Machine-learning estimates, not calculations

{"formula": "YB₂(10-11) (P6/mmm) deposited on CuAl₂(101) (I4/mcm)", "xc": "ML-estimated r2SCAN+rVV10", "work of interfacial separation [J/m^2]": 2.68}
{"formula": "TaSe₃(001) (P2₁/m) deposited on MgCu₂(110) (Fd-3m)", "xc": "ML-estimated r2SCAN+rVV10", "work of interfacial separation [J/m^2]": 1.64}